# Output of a DFT surrogate (not simulated directly)

compound  symmetry  case  theory  remark  result
melt-quenched amorphous Se-S-As-Ga (32 at.% S, 21 at.% As and 6 at.% Ga, balance Se)  -  -  an ML model of a learned potential  -  density ρ 3.63 g/cc
MgZn2Ga  P4/mmm  -  ML-r2SCAN meta-GGA  -  modulus of elasticity in shear 21.1 GPa
Zr4Pd13Ga3  Pmm2  (001) surface  ML-r2SCAN meta-GGA  -  H₂O adsorption energy (r2SCAN) -0.67 eV
Bi₂MgSe₄  R3̄m  Pt substitutional on Mg (Pt_Mg)  ML-DD-RSH-CAM  further charges may be stable  (0/−) acceptor level above the valence band 1.04 eV
Mg₂CuZn₃  R3̄m  -  ML-r2SCAN meta-GGA  -  estimated energy band gap 0.00 eV
BaSr₂As₂  P3̄m1  antisite Sr on the Ba sublattice (Sr_Ba), under the most favorable growth conditions for the defect  ML-r²SCAN+rVV10 with HSE06 band edges  further charges may be stable  defect formation energy E^f for a mid-gap Fermi level 0.22 eV
Ag₂Bi₂Te₃S  C2  -  ML-r²SCAN+rVV10  -  direction-averaged phonon thermal conductivity of the isotopically pure crystal at 300 K from the Boltzmann transport equation with r2SCAN 0.44 W/(m·K)
In14HgS36  C2/m  -  an ML model of a calculation of effective masses (r²SCAN on HSE06+D3's structure, without spin-orbit coupling)  -  average effective mass of holes 2.25 m₀
Au(001)/GaPO₄(011̄2)  -  -  ML-r²SCAN+rVV10 with HSE06 band edges  -  Schottky barrier Φ_n 2.75 eV
melt-quenched amorphous La₂₂.₀₄Si₁₇.₉₆Ta₀.₈₂O₃₅.₅₁N₂₃.₆₇  -  -  an ML model of a learned potential  -  density ρ 5.15 g/cc
amorphous Ge48Si8Se44  -  -  an ML model of a learned potential  -  density ρ 4.44 g/cc
Y₂NiO₅  C2/m  F substitutional on O (F_O)  ML-HSE06 hybrid DFT  further charges may be stable  (+/0) donor level above the valence band 1.09 eV
Na₄Li₃TbS₅  C2/c  -  ML-r2SCAN meta-GGA  -  direction-averaged phonon thermal conductivity of the isotopically pure crystal at 300 K from the Boltzmann transport equation with r2SCAN 1.83 W/(m·K)
film of Sr₂PdO₃(001) on HfO₂(001) (Pbca), fit 2  -  -  ML-r²SCAN+rVV10  this method failed a lab check  separation work 1.22 J m-2
Cr₂O₃(011̄2) covered by In₂O₃(110)  -  -  ML-r²SCAN+rVV10 with HSE06 band edges  -  E_v(In₂O₃) - E_v(Cr₂O₃) -0.63 eV
B₃AsP₂  Imm2  -  ML-HSE06 hybrid DFT  -  estimated energy band gap 1.68 eV